FeGaIn2 [Fm-3m]
functional: ML-r²SCAN
modulus of rigidity (G): 22 GPa

Ce6Np6S25Zr6 [Imm2]
functional: ML-r²SCAN
modulus of rigidity (G): 39 GPa

AgCa6IrSr2 [Fm-3m]
functional: ML-r²SCAN
modulus of rigidity (G): 13 GPa

Cs2GeTe4Zn [I-42m]
functional: ML-r²SCAN+rVV10
modulus of rigidity (G): 11 GPa

Rb2Sc9Te12 [P-31m]
functional: ML-r²SCAN
modulus of rigidity (G): 21 GPa

InPt4Rh4 [I4/mmm]
functional: ML-r²SCAN
modulus of rigidity (G): 93 GPa

TeAlO2 [P63/mmc]
functional: ML-r²SCAN
modulus of rigidity (G): 68 GPa

CuNi4O5 [P-1]
functional: ML-r²SCAN+U
modulus of rigidity (G): 94 GPa